ML-DFT-HSE06 predicts that BaSrTiF6 (C2/m) has an estimated VBM–CBM gap of 2.63 eV.

ML-r2SCAN with HSE06's shift gives amorphous Bi87Zr13 oxynitride with 50% N (remark: a learned potential made the glass; this method failed a lab check) an estimated E<sub>Tauc</sub> of 2.08 eV.